Calculated results with some random noise added

approximate HSE06 gives the nearest-neighbour configuration of the Y_Zr substitutional defect and substitutional Ge on the Zr site in monoclinic ZrO2 a fixed-charge binding energy for Ge_Zr(-2) + Y_Zr(-1) → Ge_Zr–Y_Zr(-3) of -0.52 eV.